* ScPt3 on CdSe(0001): ML-r2SCAN with HSE06 band edges (remark: this method failed a lab check) Schottky barrier to the conduction band -0.3 eV
* (NO2)8TaSb7F48 (space group Immm, no. 71): ML-GW (G₀W₀@r2SCAN) predicted energy band gap 8.9 eV
* CsRb15Bi8Cl40 (space group P1, no. 1): ML-HSEsol predicted energy band gap 4.2 eV
* Na2LiIrH6 (space group P-3m1, no. 164): ML-r2SCAN meta-GGA ε(0) 8